Neural-network predictions for real and hypothetical materials (not first-principles results).

compound, method, remark, result
"InxGa1−xAs (x = 0.125)–InxAl1−xP (x = 0.25) heterointerface, strained to GaAs (001)", ML-HSE06+SOC, this method failed a lab check, valence band offset ΔEv (positive if lower in In0.25Al0.75P) 0.89 eV
In0.1875Ga0.8125N/In0.3125Al0.4375Ga0.25N on Al0.625Ga0.375N(10−10), ML-HSE06+SOC, this method failed a lab check, valence band offset ΔEv (positive if lower in In0.3125Al0.4375Ga0.25N) 0.15 eV
InAs/Zn0.5Mg0.5Te on GaSb(001), ML-HSE06+SOC, this method failed a lab check, valence band offset ΔEv (positive if lower in Zn0.5Mg0.5Te) 0.38 eV
"In0.1875Al0.0625Ga0.75As–In0.6875Al0.25Ga0.0625As0.4375P0.5625 heterointerface, strained to Ge (001)", ML-HSE06+SOC, this method failed a lab check, valence band offset ΔEv (positive if lower in In0.6875Al0.25Ga0.0625As0.4375P0.5625) 0.26 eV
"GaAs1−xPx (x = 0.0625)–GaAs heterointerface, strained to Zn0.4375Cd0.5625Se (001)", ML-HSE06+SOC, this method failed a lab check, valence band offset ΔEv (positive if lower in GaAs) 0.00 eV
"GaAs–In0.375Ga0.625As0.6875Sb0.3125 heterointerface, strained to GaAs (001)", ML-HSE06+SOC, this method failed a lab check, valence band offset ΔEv (positive if lower in In0.375Ga0.625As0.6875Sb0.3125) -0.63 eV
"Si1−xGex (x = 0.1875)–GaAs1−xSbx (x = 0.5) heterointerface, strained to Si0.6875Ge0.3125 (001)", ML-HSE06+SOC, this method failed a lab check, valence band offset ΔEv (positive if lower in GaAs0.5Sb0.5) -0.83 eV
Al0.8125Ga0.1875As0.9375P0.0625/In0.4375Al0.0625Ga0.5P on GaAs(110), ML-HSE06+SOC, this method failed a lab check, valence band offset ΔEv (positive if lower in In0.4375Al0.0625Ga0.5P) 0.04 eV
"Si1−xGex (x = 0.53125)–Si1−xGex (x = 0.0625) heterointerface, strained to Ge (110)", ML-HSE06+SOC, this method failed a lab check, valence band offset ΔEv (positive if lower in Si0.9375Ge0.0625) 0.23 eV
"InAs–InxAl1−xP (x = 0.875) heterointerface, strained to GaAs (110)", ML-HSE06+SOC, this method failed a lab check, valence band offset ΔEv (positive if lower in In0.875Al0.125P) 0.76 eV
In0.4375Al0.5625As/AlSb on InAs(110), ML-HSE06+SOC, this method failed a lab check, valence band offset ΔEv (positive if lower in AlSb) -0.43 eV
CdS0.375Se0.625/In0.8125Al0.1875As0.9375P0.0625 on InP(001), ML-HSE06+SOC, this method failed a lab check, valence band offset ΔEv (positive if lower in In0.8125Al0.1875As0.9375P0.0625) -0.88 eV